Machine-learning estimates for known or invented materials.

With ML-HSE, we obtain for SiO2-TiO2-Ta2O5 glass (molar ratio 82.1:15.4:2.6) (remark: a learned potential made the glass) a predicted gap with tail states of 5.16 eV.
Calculations on Mg2NiSbO6 (space group P1) with ML-HSE yield a predicted band gap of 2.04 eV.
With ML-HSE06+SOC, we obtain for the gallium nitride/Al0.875Ga0.125As0.8125P0.1875 heterojunction on a (001) In0.0625Al0.9375P substrate (remark: this method failed a lab check) an electron barrier from the first layer into the second of -0.09 eV.
Calculations on amorphous Bi68Pb17Ti15 oxide with ML-r2SCAN+rVV10 (remark: a learned potential made the glass) yield a density of 7.91 g/cm³.
With ML-r²SCAN, we obtain for glassy Zr54Ca21Pd19Mo6 (remark: a learned potential made the glass; the modulus is about 15% above a fully relaxed glass's) a Young's modulus of 48.0 GPa.
Calculations on the point defect V(O)^0 in Cd2Ti3O8 (space group C2/m) (O-rich regime) with ML-HSE yield a formation energy of 4.53 eV.
Calculations on HfO2-B2O3-Y2O3 glass (molar ratio 75.8:18:6.2) with ML-r²SCAN (remark: a learned potential made the glass) yield a static dielectric constant of 14.8.
Calculations on Rh in Mo at 700 K with ML-r²SCAN yield a free energy of segregation to grain boundaries of -1.24 eV.